HfZr₃N₄ (Pm-3m, #221) | ML-r²SCAN | plasma frequency: 8.7 eV
Ba₄RhAu (C2/c, #15) | ML-r2SCAN+rVV10 | plasma frequency: 1.8 eV
Al₂₃Zn₃Tc₄Ag₂₄ (Pmm2, #25) | ML-r²SCAN | plasma frequency: 3.7 eV
Zn₄As₂P (Fd-3m, #227) | ML-r²SCAN | plasma frequency: 3.4 eV
Sr2Ni2Ag (Immm) | ML-r2SCAN, from the Fermi surface | mean plasma frequency: 3.6 eV
Zr2PtGa3Ge4 (P-4m2) | ML-r²SCAN | plasma frequency: 3.9 eV
Na₈GaCu₉Ge₃C₃ (Amm2, #38) | ML-r²SCAN | plasma frequency: 3.1 eV
YScFe₂Si₂ (P6/mmm, #191) | ML-r²SCAN | plasma frequency: 2.4 eV
SrMg2Fe2 (I4/mmm) | ML-r²SCAN | plasma frequency: 3.3 eV
Ti₆Ni₃Pd₂Pt (Cmmm, #65) | ML-r²SCAN | plasma frequency: 4.0 eV
Nb₂MoO₆ (P-31m, #162) | ML-r²SCAN | plasma frequency: 1.9 eV
Y3Al2Sn7 (Cmmm) | ML-r²SCAN | plasma frequency: 4.2 eV
Ti₄V₃Cu (Pmmm, #47) | ML-r²SCAN | plasma frequency: 2.6 eV
BaMg2PtZn (I4mm) | ML-r²SCAN | plasma frequency: 4.6 eV
La₈Ti₃Co₂₇Ni₉Pt (P3m1, #156) | ML-r²SCAN | plasma frequency: 1.8 eV
Mg₂ScV₃Ga₃SbIr₇ (P-6m2, #187) | ML-r²SCAN | plasma frequency: 2.4 eV
Nb₈Al₂₁Rh₃ (Pma2, #28) | ML-r²SCAN | plasma frequency: 2.3 eV
Sc₂CoP₄Ni₂ (I4/mmm, #139) | ML-r²SCAN | plasma frequency: 3.4 eV
ZrAu₂Al₂ (P-3m1, #164) | ML-r2SCAN, from the Fermi surface | mean plasma frequency: 4.5 eV
Cu₂NiAs₈W₁₁ (P-3m1, #164) | ML-r²SCAN | plasma frequency: 2.5 eV
Hf₁₄Al₁₀ZnCo₂₁Ag₄ (P6₃/mmc, #194) | ML-r²SCAN | plasma frequency: 1.7 eV
BiAu₂Mn₂ (Pmna, #53) | ML-r²SCAN | plasma frequency: 3.7 eV
Ni₁₅AgSi₄ (P4/mmm, #123) | ML-r²SCAN | plasma frequency: 2.5 eV
SrCaLa₂Au₄ (R-3m, #166) | ML-r²SCAN | plasma frequency: 4.2 eV
Ba2FeRuCo2 (P-4m2) | ML-r2SCAN+rVV10 | plasma frequency: 2.1 eV
CaGa₂Bi₅ (I4/mmm, #139) | ML-r2SCAN+rVV10 | plasma frequency: 6.2 eV
Co₃In₅ (Cmmm, #65) | ML-r²SCAN | plasma frequency: 2.5 eV
HfC₃ (P-3m1, #164) | ML-r²SCAN | plasma frequency: 6.1 eV
Zr₄Sc₆Mo₃Ir₂Rh (P4mm, #99) | ML-r²SCAN | plasma frequency: 3.5 eV
Y₂ZnPt₆B (R-3m, #166) | ML-r²SCAN | plasma frequency: 3.5 eV
InSnTe₂ (P4/mmm, #123) | ML-r2SCAN+rVV10 | plasma frequency: 4.7 eV
CaAg₂Ge (P4/nmm, #129) | ML-r²SCAN | plasma frequency: 3.3 eV